Estimates only: a machine-learned model predicted what each named method would give, and no value below is a calculation or measurement. Some random noise has been added.

ML-estimated r2SCAN predicts the segregation energy (best interface site versus semiconductor bulk, negative values favour pile-up) for Hf at an interstitial site sitting between the PdSn film and the Si(111) surface (remark: an idealized interface) to be about -3.4 eV.
Property: interfacial dopant segregation energy; system: an interstitial O atom at the plane of contact between NbGe2 and Si(001) (remark: an idealized interface); ML-estimated r2SCAN value: about -0.5 eV.
The short answer is that the ML-estimated r2SCAN segregation energy per atom (most stable interface position minus a position inside the semiconductor) for a single N interstitial located at the Ge(110)/CuAl2 (relaxed from COD 9012196) boundary (remark: an idealized interface) is -4.2 eV.
The value we adopt for the ML-estimated r2SCAN segregation energy (energy change on moving the dopant from inside the semiconductor to its most stable interface site) of the Au interstitial placed at the V3Ge-on-SiGe(110) interface (remark: an idealized interface) is about -3.0 eV.
